According to ML-r2SCAN meta-GGA, KLaLiO5V(001) [P4/nmm] has a valence band maximum below the vacuum level of 4.38 eV. According to ML-r2SCAN+rVV10, the (100) surface of Zn9Hg3Te8S4 [P21/c] has a valence band maximum below the vacuum level of 5.44 eV. According to ML-r2SCAN meta-GGA, Ag8AlRh7S16(010) [C2/m] has a valence band maximum below the vacuum level of 5.38 eV. At the ML-r2SCAN+rVV10 level, Cl2Co(0001) [P-3m1] shows a valence band maximum below the vacuum level of 6.97 eV. At the ML-r2SCAN meta-GGA level, P2SrZn2(100) [Pnna] shows a valence band maximum below the vacuum level of 3.89 eV. According to ML-r2SCAN meta-GGA, BaC2O7Ti(111) [P42/n] has a valence band maximum below the vacuum level of 6.59 eV. According to ML-r2SCAN meta-GGA, BiO6TaZr(10-12) [P-31c] has a valence band maximum below the vacuum level of 6.63 eV. According to ML-r2SCAN meta-GGA, CLa4O8(10-17) [R-3m] has a valence band maximum below the vacuum level of 5.10 eV.